Co51Fe42Ta7 glass / ML-r²SCAN (remark: a learned potential made the glass) / density ρ: 9.25 g cm⁻³